Machine-learning estimates for possibly hypothetical materials (not simulated directly).

Ga₂TeY₄ (110) in I4̄2d, tetragonal / ML-RPBE / RPBE-calculated hydrogen adsorption energy ΔE_H* -0.80 eV
germanium diphosphide (100) in P4₂/mnm, tetragonal / ML-RPBE / RPBE-calculated hydrogen adsorption energy ΔE_H* 0.18 eV
Ni₃Zn₂ (112̄0) in R3̄m, rhombohedral / an ML model of the study of adsorption in HSE06+D4 (starting from r2SCAN's structures) / CO adsorption energy (HSE06+D4) -2.23 eV
Al2GaB2N5 in P-1, (1-12) surface / ML-BEEF-vdW, on RPBE's structures / adsorption energy ΔE_ads of CH₃ calculated with the BEEF-vdW functional 0.86 eV
CSb₂V₂ (0001) in P3̄m1, trigonal / an ML model of the study of adsorption in HSE06 (starting from r2SCAN's structures) / DFT-HSE06 adsorption energy of atomic hydrogen 0.54 eV
AcRuSi (101̄2) in P6₃/mmc, hexagonal / an ML model of the study of adsorption in HSE06+D4 (starting from r2SCAN's structures) / H adsorption energy (HSE06+D4) -0.94 eV
GaNp₅Te₄ (100) in C2/m, monoclinic / ML-RPBE / RPBE-calculated nitrogen adsorption energy ΔE_N* -1.20 eV
Ge₅Ir₂ (101̄) in C2/c, monoclinic / ML-r2SCAN meta-GGA / meta-GGA (r2SCAN) adsorption energy for *H -0.27 eV
BCePt₄ (0001) in P6/mmm, hexagonal / ML-RPBE / RPBE-calculated sulfur adsorption energy ΔE_S* -1.88 eV
W2Mg in P-3m1, (01-11) surface / ML-RPBE / E_ads of CO (RPBE) -1.76 eV
BGeTa (101̄1) in P6̄m2, hexagonal / ML-r2SCAN meta-GGA / meta-GGA (r2SCAN) adsorption energy for *O -1.39 eV
B₂Co₁₀Zr (100) in Immm, orthorhombic / ML-RPBE / RPBE-calculated oxygen adsorption energy ΔE_O* -1.22 eV
Ni₄Pt₅ (101) in I4/mmm, tetragonal / ML-r2SCAN meta-GGA / ΔE_CO* (r2SCAN) -1.89 eV
MnFeAlO4 in Imma, (110) surface / an ML model of the study of adsorption in HSE06 (starting from r2SCAN's structures) / HSE06 adsorption energy of NH₃ -1.12 eV
Rh₂SbY (001) in P2₁/m, monoclinic / an ML model of the study of adsorption in HSE06+D4 (starting from r2SCAN's structures) / O adsorption energy (HSE06+D4) -0.70 eV
HgNiZr (112) in Pnma, orthorhombic / ML-RPBE / RPBE-calculated oxygen adsorption energy ΔE_O* -1.55 eV
orthorhombic AlDyPd (210) / ML-RPBE / RPBE-calculated hydrogen adsorption energy ΔE_H* -0.47 eV
SnC in R3m, (11-20) surface / ML-RPBE / RPBE-calculated hydrogen adsorption energy ΔE_H* -0.96 eV
AlLa₂Mn₂ (011) in Immm, orthorhombic / ML-RPBE / RPBE-calculated hydrogen adsorption energy ΔE_H* -0.56 eV
AsCu₃S₄ (110) in P4̄3m, cubic / ML-BEEF-vdW, on RPBE's structures / BEEF-vdW oxygen adsorption energy E_ads 1.70 eV
Al₂Cu₃Ni₆Si (112̄0) in P3m1, trigonal / ML-RPBE / E_ads of CO (RPBE) -1.53 eV
AlCr₂GaO₆ (21̄1̄3) in R3, rhombohedral / ML-RPBE / RPBE-calculated hydrogen adsorption energy ΔE_H* -0.42 eV
Ca₈IrSn₃Zn₄ (110) in I4/mmm, tetragonal / ML-r2SCAN meta-GGA / meta-GGA (r2SCAN) adsorption energy for *Cl -2.81 eV
Al₂Ba₂Pd (0001) in R3̄m, rhombohedral / an ML model of the study of adsorption in HSE06+D4 (starting from r2SCAN's structures) / S adsorption energy (HSE06+D4) -2.80 eV